Every entry in this file is a machine-learned estimate of what the listed functional would return, not a calculated or measured result. Some random noise has been added.

The ML-predicted r²SCAN dopant segregation energy for the Cr_i defect at the boundary between silicon (110) and a film of niobium (remark: an idealized interface) is -2.77 eV.
Entry for a complex of Hf at an interstitial site and a Se substitutional on Si in zinc-blende Si0.5Ge0.5 (an ordered alloy): ML-predicted HSE binding energy (positive if they attract) (between neutral defects) = 1.2 eV.
The ML-predicted r²SCAN number for the segregation energy (minimum dopant energy over interface sites minus its energy within the semiconductor) of an interstitial chlorine atom at the boundary between silicon (100) and a film of a-Ho2Si2O7 (remark: an idealized interface; a learned potential made the glass) is about -2.95 eV.
The ML-predicted r2SCAN+rVV10 value of the relaxed work of adhesion for tin (100) on tantalum carbide (001) (rock salt type) with 6.4 atoms/nm² of sulfur between them (remark: this method has passed no lab check, and failed one on pairs that react) is about 0.9 J/m².
ML-predicted r²SCAN puts the segregation energy (negative when the best interface site is more stable than a site inside the semiconductor) for one boron atom in an interstitial position at the buried interface of Ca5Ge3-covered silicon (110) (remark: an idealized interface) at -3.7 eV.
Next is gallium on the Si sublattice at the niobium-germanium (A15)/silicon (111) interface (remark: an idealized interface), where ML-predicted r²SCAN puts the solute segregation energy (energy with the dopant at its preferred interface site less that with it in the semiconductor) at about -1.0 eV.
For tantalum (110) in contact with gallium nitride (10-10) (wurtzite type) across an interface containing fluorine at an areal density of 3.0 nm^-2 (remark: not checked against measurements), ML-predicted r²SCAN gives the relaxed separation energy per unit area as about 1.8 J/m².
The ML-predicted HSE result for the binding energy (positive if they attract) (between neutral defects) of Sr substituting for Zn next to La substituting for Zn in ZnSe is 1.0 eV.
For an overlayer of cobalt (0001) on SrO-terminated strontium titanate (001) (cubic perovskite type) with 6.6 atoms of boron per square nanometre at the buried interface (remark: this method failed a lab check: a work of adhesion's change between two substrates), we find the ML-predicted r2SCAN+rVV10 relaxed interfacial work of separation to be about 2.58 J/m².
This section concerns the Mg2P2V complex in Si, whose total complex binding energy (summed formation energies of the neutral constituents minus that of the neutral cluster) in ML-predicted HSE is about 7.26 eV.
In the case of the Hf–C complex (Hf_i–C_i) in h-BN (P63/mmc), the E_bind (neutral defects, positive means attraction) from ML-predicted HSE is 4.4 eV.
According to ML-predicted HSE, the complex binding energy for neutral pair from neutral constituents (positive if bound) for Cr on Si's site next to interstitial Ta in diamond cubic Si (Fd-3m) equals about 2.4 eV.
We consider a film of titanium nitride (001) on tantalum disilicide (10-11) (C40 type) with aluminum at a coverage of 0.12 ML at the interface (remark: this method has passed no lab check, and failed one on pairs that react), for which the ML-predicted r2SCAN+rVV10 relaxed work of separation (cost per unit area of detaching the film, with the impurity on the more favourable face) is 1.60 J/m².
